1. Sc5P4B (Immm): ML-r²SCAN (remark: probably metallic, and in good metals electrons carry most of the heat) minimal lattice thermal conductivity (k_min) 1.4 W m-1 K-1